Formula; Symmetry; Case; Theory; Remark; Result
Cr2TaRbBr2Cl6; P422, tetragonal; -; ML-r2SCAN+rVV10; -; estimated minimum direct band gap 0.89 eV
ordered BaZn0.5Mg1.5Sn2; P-4m2, tetragonal; -; ML-r2SCAN meta-GGA; -; width of the hyperbolic frequency range 0.733 eV
SnAg2S2Se; Cmc21, orthorhombic; -; ML-r2SCAN+rVV10 shifted to the HSE06 gap; -; ideal solar cell efficiency η (thickness L = 0.5 μm, direct absorption) 30.1 %
sodium zinc yttrium nitride (NaZnY2N3); Pbca, orthorhombic; -; ML-r2SCAN+rVV10; -; E_coh 4.84 eV per atom
Mn9Al4Ga2Ge9; P-1; -; ML-r2SCAN meta-GGA; -; total magnetic moment per atom 0.001 Bohr magnetons per atom
intermetallic La2YMg4Pd; P4/mmm, tetragonal; -; ML-r2SCAN meta-GGA; -; quasi-static Q_LSPR (−ε1/ε2) at 633 nm 0.36
calcium manganese platinum oxide (Ca2MnPtO6); P-43m, cubic; -; ML-r2SCAN+U; -; D(EF) 0.258 per eV per atom
intermetallic BaBe13; P4/mbm, tetragonal; -; ML-r2SCAN meta-GGA; -; volume 10.9 A^3/atom
Rb2Sn3O8; P4bm; -; ML-r2SCAN+U and HSE06; -; highest infrared intensity among the vibrational modes 1559 km/mol
OsSb6F12; P-1, triclinic; -; ML-r2SCAN meta-GGA; -; ferromagnetic stabilization energy relative to the lowest competing magnetic order -1 meV per magnetic atom
W2SrTeO9; P21, monoclinic; -; ML-r2SCAN meta-GGA; -; energy-harvesting figure of merit FOM_max 2.81 GPa
intermetallic Ti2PdIn3; Cmmm, orthorhombic; -; ML-r2SCAN meta-GGA; -; interband ε2 averaged over 800–2500 nm 33.6
K2Rb2B10O17; C2/c, monoclinic; -; ML-r2SCAN meta-GGA; -; volume 12.5 A^3/atom
manganese chromium ruthenium selenide (Mn6CrRuSe24); P4/mmm, tetragonal; -; ML-r2SCAN meta-GGA; -; N(EF) including spin-orbit coupling 0.290 per eV per atom
IrCoIn7MnMg7; I-4c2, tetragonal; -; ML-r2SCAN meta-GGA; -; universal anisotropic index 0.47
C7H6NaCl3N2O2; P-1, triclinic; -; ML-r2SCAN + SOC; -; spin-splitting strength α in the conduction band 0.0000 eV Å
intermetallic Ta3Mn; Pm-3n, cubic; -; ML-r2SCAN meta-GGA; -; D_calc 15.0 g/cm³
Cu3PSe2S2; Pmn21, orthorhombic; -; ML-r2SCAN meta-GGA; -; electron effective mass mn* (density of states) 0.39 m0
SnCd6Zn3GeTe11; Amm2, orthorhombic; -; ML-r2SCAN+rVV10 and r2SCAN; -; maximum longitudinal piezoelectric stress coefficient 0.21 C m⁻²
sodium selenide; R-3, rhombohedral; evaluated at temperature T = 300 K; ML-r2SCAN+rVV10; -; median phonon mean free path for heat conduction 17.9 nm
ordered In0.5Ga0.5P; P-4m2, tetragonal; substitutional Mg on the In site, growth conditions most conducive to defect formation; ML-r2SCAN with HSE06 band edges; further charges may be stable; formation energy (charge -1, Fermi level at VBM) 1.20 eV
rubidium neptunium fluoride (RbNpF6); R-3, rhombohedral; -; ML-r2SCAN meta-GGA; -; energy of the next same-spin conduction band above the lowest conduction band 0.01 eV
titanium palladium gallium arsenide (Ti2Pd2GaAs); I-42d, tetragonal; -; ML-r2SCAN meta-GGA; -; energy separation ΔE to the next valence band 0.002 eV
Hf9Sc11C2N14; C2221; -; ML-r2SCAN meta-GGA; -; C44 134.5 GPa
yttrium gold antimonide (Y2AuSb); Amm2, orthorhombic; -; ML-r2SCAN meta-GGA; -; electrical resistivity times electron mean free path (ρ·λ) for transport along the best axis 14.8 ×10⁻¹⁶ Ω m²
SnTeSO; C2, monoclinic; -; ML-r2SCAN+rVV10 shifted to the HSE06 gap; -; direct-transition absorption onset at α = 1 × 10⁴ cm⁻¹ 1.38 eV
potassium barium arsenide (K4BaAs2); R-3m, rhombohedral; -; ML-r2SCAN+rVV10; -; m*_DOS,h 7.4 m0
BaVS3; Cmc21; -; ML-r2SCAN meta-GGA; -; vibrational Helmholtz energy A_vib at 50 K 35.9 meV/atom
Er2CuS2O14Te2(011) slab; P-1, triclinic; from the bulk band edges; ML-r2SCAN meta-GGA; 4f levels left out; conduction band minimum below the vacuum level 4.96 eV
SnOHBr; Pbam, orthorhombic; -; ML-r2SCAN + SOC; -; spin-splitting strength α in the conduction band 0.0000 eV Å
BaAlH5; Pbcm; -; ML-r2SCAN meta-GGA; -; specific heat capacity at constant volume cV (T = 298 K) 0.462 J/(g K)
strontium magnesium beryllium phosphide (SrMgBe2P7); Fdd2, orthorhombic; -; ML-r2SCAN meta-GGA; -; Frohlich constant for electrons 0.68